# Surrogate-model predictions (not simulated directly)

With ML-r²SCAN+rVV10, we obtain for amorphous Pt74Ti16Ga10 oxide (remark: a learned potential made the glass) a density of 7.1 g/cm³.

Calculations on amorphous Hf0.49P0.21Zr0.16Ta0.14O2.175 with ML-r²SCAN+rVV10 (remark: a learned potential made the glass) yield a density of 6.8 g/cm³.

With ML-r²SCAN+rVV10, we obtain for amorphous Ga0.52Al0.2Si0.16Sn0.12O1.64 (remark: a learned potential made the glass) a density of 4.5 g/cm³.

Calculations on amorphous Lu71Fe29 oxide with ML-r²SCAN+rVV10 (remark: a learned potential made the glass) yield a density of 8.4 g/cm³.

With ML-r²SCAN+rVV10, we obtain for amorphous Si0.54Ge0.28Zr0.11Ti0.07O2 (remark: a learned potential made the glass) a density of 3.0 g/cm³.

Calculations on amorphous Fe58Co24P18 with ML-r2SCAN (remark: a learned potential made the glass) yield a density of 7.5 g/cm³.

With ML-r²SCAN+rVV10, we obtain for amorphous SiBOxNy (Si:B = 96:4, O:N = 67:33) (remark: a learned potential made the glass) a density of 2.5 g/cm³.

With ML-r2SCAN, we obtain for amorphous Ti36Si45Ta19 (remark: a learned potential made the glass) a density of 7.0 g/cm³.

With ML-r²SCAN+rVV10, we obtain for amorphous Ga21As5Mg40Se34 (remark: a learned potential made the glass) a density of 3.8 g/cm³.

With ML-r²SCAN+rVV10, we obtain for amorphous Hf0.68Si0.19Nb0.08La0.05O2.015 (remark: a learned potential made the glass) a density of 7.5 g/cm³.

With ML-r²SCAN+rVV10, we obtain for amorphous AlHfOxNy (Al:Hf = 53:47, O:N = 89:11) (remark: a learned potential made the glass) a density of 6.7 g/cm³.

With ML-r²SCAN+rVV10, we obtain for amorphous Hf0.97Nb0.03O2.015 (remark: a learned potential made the glass) a density of 9.4 g/cm³.

Calculations on amorphous Si81Mo10Ta9 oxide with ML-r²SCAN+rVV10 (remark: a learned potential made the glass) yield a density of 3.0 g/cm³.

With ML-r2SCAN, we obtain for amorphous W66N19P15 (remark: a learned potential made the glass) a density of 15.2 g/cm³.

Calculations on amorphous As0.04Sb0.32Se0.64 with ML-r²SCAN+rVV10 (remark: a learned potential made the glass) yield a density of 5.1 g/cm³.

With ML-r²SCAN+rVV10, we obtain for amorphous Te0.45Ti0.28Ta0.14Ge0.13O2.07 (remark: a learned potential made the glass) a density of 5.3 g/cm³.

With ML-r²SCAN+rVV10, we obtain for amorphous Ti0.8Si0.15Sn0.05O2 (remark: a learned potential made the glass) a density of 3.8 g/cm³.

With ML-r2SCAN, we obtain for Co0.77Ti0.06B0.17 glass (remark: a learned potential made the glass) a density of 8.2 g/cm³.

With ML-r²SCAN+rVV10, we obtain for amorphous Si0.46Al0.34Zr0.2O1.83 (remark: a learned potential made the glass) a density of 3.1 g/cm³.

Calculations on amorphous Ge0.24Si0.26Se0.5 with ML-r²SCAN+rVV10 (remark: a learned potential made the glass) yield a density of 3.9 g/cm³.

With ML-r²SCAN+rVV10, we obtain for amorphous AlSiCaOxNy (Al:Si:Ca = 43:35:22, O:N = 29:71) (remark: a learned potential made the glass) a density of 3.0 g/cm³.

Calculations on amorphous Ta0.73B0.27O2.23 with ML-r²SCAN+rVV10 (remark: a learned potential made the glass) yield a density of 6.4 g/cm³.

Calculations on amorphous Ge0.23As0.03Sb0.12Te0.62 with ML-r²SCAN+rVV10 (remark: a learned potential made the glass) yield a density of 5.6 g/cm³.

With ML-r²SCAN+rVV10, we obtain for amorphous Ta50Al29Hf21 oxide (remark: a learned potential made the glass) a density of 7.1 g/cm³.

With ML-r²SCAN+rVV10, we obtain for amorphous Ti0.88Zn0.08Ta0.04O1.94 (remark: a learned potential made the glass) a density of 4.3 g/cm³.

Calculations on amorphous Fe76B19Si5 with ML-r2SCAN (remark: a learned potential made the glass) yield a density of 7.2 g/cm³.

Calculations on amorphous Al70Y30 oxide with ML-r²SCAN+rVV10 (remark: a learned potential made the glass) yield a density of 3.8 g/cm³.

With ML-r²SCAN+rVV10, we obtain for amorphous Sn62Ga19Zn11In8 oxide (remark: a learned potential made the glass) a density of 6.4 g/cm³.

Calculations on amorphous Si62Sr24Zr9Al5 oxide with ML-r²SCAN+rVV10 (remark: a learned potential made the glass) yield a density of 3.2 g/cm³.

Calculations on amorphous Sb32Zr30Mg22Ti16 oxide with ML-r²SCAN+rVV10 (remark: a learned potential made the glass) yield a density of 5.0 g/cm³.

Calculations on amorphous Si0.7La0.19Al0.11O1.85 with ML-r²SCAN+rVV10 (remark: a learned potential made the glass) yield a density of 3.2 g/cm³.

Calculations on amorphous Al0.63La0.27Hf0.1O1.55 with ML-r²SCAN+rVV10 (remark: a learned potential made the glass) yield a density of 4.9 g/cm³.